Estimated by a model fitted to DFT

- 4H-SiC, C-site vanadium next to C-site F: estimated HSE06 (remark: shallow levels aren't counted) ε(0/-) − E<sub>v</sub> 2.75 eV
- alpha-Al<sub>2</sub>O<sub>3</sub> (space group No. 167), aluminum divacancy: estimated HSE06 (remark: shallow levels aren't counted) ε(3+/2+) − E<sub>v</sub> 0.12 eV
- monoclinic HfO<sub>2</sub>, diffusion of interstitial Cr, 2+ charge state: estimated HSE06 migration barrier 2.95 eV